{"compound": "CdCN2(11-20) (R-3m) with a Ni3Ge(110) (Pm-3m) overlayer", "method": "ML-r2SCAN+rVV10 with HSE06 band edges", "remark": "this method failed a lab check", "barrier height ΦBn [eV]": 1.93}
{"compound": "RuSb2(101) (Pnnm) with a LaCd(100) (Pm-3m) overlayer", "method": "ML-r2SCAN+rVV10 with HSE06 band edges", "remark": "this method failed a lab check", "barrier height ΦBn [eV]": 0.32}
{"compound": "P-3m1 NiTe2(0001) on C2/c Ta2O5(100)", "method": "ML-r2SCAN+rVV10 with HSE06 band edges", "remark": "this method failed a lab check", "barrier height ΦBn [eV]": 0.71}
{"compound": "Cu2HgGeS4(001) (I-42m) with a ZrGe2(001) (Cmcm) overlayer", "method": "ML-r2SCAN+rVV10 with HSE06 band edges", "remark": "this method failed a lab check", "barrier height ΦBn [eV]": 0.22}
{"compound": "NaYS2(10-14) (R-3m) with an Ag(111) (Fm-3m) overlayer", "method": "ML-r2SCAN+rVV10 with HSE06 band edges", "remark": "this method failed a lab check", "barrier height ΦBn [eV]": 0.80}
{"compound": "CaGa4O7(110) (C2/c) with a LaSe(100) (Fm-3m) overlayer", "method": "ML-r2SCAN+rVV10 with HSE06 band edges", "remark": "this method failed a lab check", "barrier height ΦBn [eV]": 0.17}
{"compound": "AlAs(110) (F-43m) with a TaC(100) (Fm-3m) overlayer", "method": "ML-r2SCAN+rVV10 with HSE06 band edges", "remark": "this method failed a lab check", "barrier height ΦBn [eV]": 1.01}
{"compound": "HgCdTe2(100) (P-4m2) [zincblende (110)] with an YB2(10-10) (P6/mmm) overlayer", "method": "ML-r2SCAN+rVV10 with HSE06 band edges", "remark": "this method failed a lab check", "barrier height ΦBn [eV]": -0.26}
{"compound": "P21/c Co2Al9(001) on R-3 NiTiO3(0001)", "method": "ML-r2SCAN+rVV10 with HSE06 band edges", "remark": "this method failed a lab check", "barrier height ΦBn [eV]": 0.87}
{"compound": "LaGaO3(001) (Pnma) with a ThP(100) (Fm-3m) overlayer, fit 2", "method": "ML-r2SCAN+rVV10 with HSE06 band edges", "remark": "this method failed a lab check", "barrier height ΦBn [eV]": 1.30}
{"compound": "P63/mmc Co(0001) on F-43m BeTe(100), fit 2", "method": "ML-r2SCAN+rVV10 with HSE06 band edges", "remark": "this method failed a lab check", "barrier height ΦBn [eV]": 1.87}
{"compound": "Ba3SiO5(112) (I4/mcm) with an In(101) (I4/mmm) overlayer", "method": "ML-r2SCAN+rVV10 with HSE06 band edges", "remark": "this method failed a lab check", "barrier height ΦBn [eV]": 3.05}
{"compound": "La2Hf2O7(110) (Fd-3m) with an Y2C3(110) (I-43d) overlayer", "method": "ML-r2SCAN+rVV10 with HSE06 band edges", "remark": "this method failed a lab check", "barrier height ΦBn [eV]": 1.50}
{"compound": "R-3m PdCoO2(01-15) on F-43m CdS(110)", "method": "ML-r2SCAN+rVV10 with HSE06 band edges", "remark": "this method failed a lab check", "barrier height ΦBn [eV]": 0.29}
{"compound": "Ag3AsS3(11-20) (R3c) with a TiAl3(001) (I4/mmm) overlayer", "method": "ML-r2SCAN+rVV10 with HSE06 band edges", "remark": "this method failed a lab check", "barrier height ΦBn [eV]": 1.16}
{"compound": "ScTaO4(11-1) (P2/c) with a NbIr3(111) (Pm-3m) overlayer", "method": "ML-r2SCAN+rVV10 with HSE06 band edges", "remark": "this method failed a lab check", "barrier height ΦBn [eV]": 2.07}
{"compound": "PbO(100) (Pbcm) with a Re(0001) (P6_3/mmc) overlayer", "method": "ML-r2SCAN+rVV10 with HSE06 band edges", "remark": "this method failed a lab check", "barrier height ΦBn [eV]": 0.49}
{"compound": "Cs2PtCl6(110) (Fm-3m) with a TiSi2(001) (Fddd) overlayer", "method": "ML-r2SCAN+rVV10 with HSE06 band edges", "remark": "this method failed a lab check", "barrier height ΦBn [eV]": 0.65}
{"compound": "Ag2SiS3(001) (P2_1/c) with a Fe3Si(111) (Fm-3m) overlayer", "method": "ML-r2SCAN+rVV10 with HSE06 band edges", "remark": "this method failed a lab check", "barrier height ΦBn [eV]": 0.99}
{"compound": "Pm-3m BaMoO3(100) on P4mm BaTiO3(100)", "method": "ML-r2SCAN+rVV10 with HSE06 band edges", "remark": "this method failed a lab check", "barrier height ΦBn [eV]": 0.33}
{"compound": "Bi2TeO5(100) (Aem2) with a V2C(010) (Pbcn) overlayer", "method": "ML-r2SCAN+rVV10 with HSE06 band edges", "remark": "this method failed a lab check", "barrier height ΦBn [eV]": 0.98}
{"compound": "YCuO2(11-20) (P6_3/mmc) with a TaN(10-10) (P-6m2) overlayer", "method": "ML-r2SCAN+rVV10 with HSE06 band edges", "remark": "this method failed a lab check", "barrier height ΦBn [eV]": 2.63}
{"compound": "P6/mmm MgB2(0001) on F-43m AlP(110)", "method": "ML-r2SCAN+rVV10 with HSE06 band edges", "remark": "this method failed a lab check", "barrier height ΦBn [eV]": 0.57}
{"compound": "CaF2(110) (Fm-3m) with a TaTe2(20-1) (C2/m) overlayer", "method": "ML-r2SCAN+rVV10 with HSE06 band edges", "remark": "this method failed a lab check", "barrier height ΦBn [eV]": 5.39}
{"compound": "Fd-3m LaRh2(110) on F-43m ZnS(110)", "method": "ML-r2SCAN+rVV10 with HSE06 band edges", "remark": "this method failed a lab check", "barrier height ΦBn [eV]": 1.46}
{"compound": "GeSb2Te4(0001) (R-3m) with an YMg(111) (Pm-3m) overlayer", "method": "ML-r2SCAN+rVV10 with HSE06 band edges", "remark": "this method failed a lab check", "barrier height ΦBn [eV]": 0.05}
{"compound": "Cu2ZnSiTe4(001) (I-42m) with an Y2C(0001) (R-3m) overlayer", "method": "ML-r2SCAN+rVV10 with HSE06 band edges", "remark": "this method failed a lab check", "barrier height ΦBn [eV]": 0.48}
{"compound": "GaAs(110) (F-43m) with a Fe3O4(100) (Fd-3m) overlayer", "method": "ML-r2SCAN+rVV10 with HSE06 band edges", "remark": "this method failed a lab check", "barrier height ΦBn [eV]": 0.78}
{"compound": "Rb2Se(111) (Fm-3m) with a RuAl(110) (Pm-3m) overlayer", "method": "ML-r2SCAN+rVV10 with HSE06 band edges", "remark": "this method failed a lab check", "barrier height ΦBn [eV]": 0.92}
{"compound": "WO3(001) (P4/nmm) with a ZrNi3(10-10) (P6_3/mmc) overlayer", "method": "ML-r2SCAN+rVV10 with HSE06 band edges", "remark": "this method failed a lab check", "barrier height ΦBn [eV]": -0.87}
{"compound": "Fm-3m ErAs(100) on I4/mmm Sr2TiO4(001)", "method": "ML-r2SCAN+rVV10 with HSE06 band edges", "remark": "this method failed a lab check; 4f levels left out", "barrier height ΦBn [eV]": 0.29}
{"compound": "Ba2CaWO6(101) (I4/m) with a V5Si3(100) (I4/mcm) overlayer", "method": "ML-r2SCAN+rVV10 with HSE06 band edges", "remark": "this method failed a lab check", "barrier height ΦBn [eV]": 0.32}